Learned estimates of DFT results for real and hypothetical materials (not simulated directly):

[ML-r²SCAN] Ca3Fe7AuO13 (space group R-3), 300 K: upper cut-off frequency enclosing 90% of the integrated spectral thermal conductivity κ(ω) = 232 cm^-1
[ML-r²SCAN] Ba4PtZr2O10 (space group C2/c), 300 K: upper cut-off frequency enclosing 90% of the integrated spectral thermal conductivity κ(ω) = 270 cm^-1
[ML-r²SCAN] NGeOP (space group Pca21), 300 K: upper cut-off frequency enclosing 90% of the integrated spectral thermal conductivity κ(ω) = 185 cm^-1
[ML-r2SCAN+rVV10] LiTmSe2 (space group R-3m), 300 K: upper cut-off frequency enclosing 90% of the integrated spectral thermal conductivity κ(ω) = 123 cm^-1
[ML-r2SCAN+rVV10] FrK2As (space group Fm-3m), 300 K: upper cut-off frequency enclosing 90% of the integrated spectral thermal conductivity κ(ω) = 117 cm^-1
[ML-r²SCAN] Mg3Ni3P2O13 (space group P1), 300 K: upper cut-off frequency enclosing 90% of the integrated spectral thermal conductivity κ(ω) = 151 cm^-1
[ML-r²SCAN] Cd2MnS3 (space group Cc), 300 K: upper cut-off frequency enclosing 90% of the integrated spectral thermal conductivity κ(ω) = 71 cm^-1
[ML-r2SCAN+U] Bi2NiMnO6 (space group R-3), 300 K: upper cut-off frequency enclosing 90% of the integrated spectral thermal conductivity κ(ω) = 245 cm^-1
[ML-r²SCAN] Ca6CoVN6 (space group R3), 300 K: upper cut-off frequency enclosing 90% of the integrated spectral thermal conductivity κ(ω) = 162 cm^-1
[ML-r²SCAN] Rb2Ti4O9 (space group C2/m), 300 K: upper cut-off frequency enclosing 90% of the integrated spectral thermal conductivity κ(ω) = 386 cm^-1
[ML-r2SCAN+U] MgMn8O15 (space group Cmcm), 300 K: upper cut-off frequency enclosing 90% of the integrated spectral thermal conductivity κ(ω) = 214 cm^-1
[ML-r2SCAN+rVV10] P-phase Cu2MoS4, 300 K: upper cut-off frequency enclosing 90% of the integrated spectral thermal conductivity κ(ω) = 120 cm^-1
[ML-r²SCAN] NiZn2TeO6 (space group C2/c), 300 K: upper cut-off frequency enclosing 90% of the integrated spectral thermal conductivity κ(ω) = 121 cm^-1
[ML-r2SCAN+rVV10] Li2HgSiTe4 (space group I-42m), 300 K: upper cut-off frequency enclosing 90% of the integrated spectral thermal conductivity κ(ω) = 72 cm^-1
[ML-r2SCAN+U] NiCo2F6 (space group P42/mnm), at 300 K: upper cut-off frequency enclosing 90% of the integrated spectral thermal conductivity κ(ω) = 204 cm^-1
[ML-r²SCAN] Mg2Ge2Bi2Ir2O15 (space group P321), 300 K: upper cut-off frequency enclosing 90% of the integrated spectral thermal conductivity κ(ω) = 158 cm^-1
[ML-r2SCAN+rVV10] InBiS3 (space group Pnma), 300 K: upper cut-off frequency enclosing 90% of the integrated spectral thermal conductivity κ(ω) = 109 cm^-1
[ML-r²SCAN] Ca2ScInO5 (space group Cmc21), 300 K: upper cut-off frequency enclosing 90% of the integrated spectral thermal conductivity κ(ω) = 274 cm^-1
[ML-r2SCAN+rVV10] Sr2MgSbAs (space group Cmc21), 300 K: upper cut-off frequency enclosing 90% of the integrated spectral thermal conductivity κ(ω) = 103 cm^-1
[ML-r2SCAN+U] Mg3B7O13Cl (space group R3c), 300 K: upper cut-off frequency enclosing 90% of the integrated spectral thermal conductivity κ(ω) = 247 cm^-1
[ML-r²SCAN] kesterite Ag2ZnSiSe4, 300 K: upper cut-off frequency enclosing 90% of the integrated spectral thermal conductivity κ(ω) = 111 cm^-1
[ML-r²SCAN] Ba3SrMg2W2O12 (space group P1), at 300 K: upper cut-off frequency enclosing 90% of the integrated spectral thermal conductivity κ(ω) = 347 cm^-1
[ML-r²SCAN] Li6Ba3Nb2O11 (space group Pmma), 300 K: upper cut-off frequency enclosing 90% of the integrated spectral thermal conductivity κ(ω) = 207 cm^-1
[ML-r²SCAN] Ta2Ru2InSb (space group I-42d), 300 K: upper cut-off frequency enclosing 90% of the integrated spectral thermal conductivity κ(ω) = 139 cm^-1